Estimates, from a fitted model

# ML-estimated elastic constant C11 [GPa]; ML-estimated bulk modulus [GPa]; ML-estimated formation enthalpy [eV/atom]; ML-estimated Debye temperature [kelvins]
In1.72Sb0.26S2.96Se0.04: 72, 42, -0.64, 233
KMgCl3: 55, 29, -2.29, 293
CeCo4Bi12: 108, 65, -0.09, 166
CeGa2Co2: 154, 100, -0.47, 284
Al0.8Co1.896Mn4.424W0.88: 221, 160, -0.15, 418
P4Si3: 128, 69, -0.23, 494
KGa2PSe6: 50, 26, -0.70, 194
FBr [Fm-3m]: 15.0, 10, -0.54, 147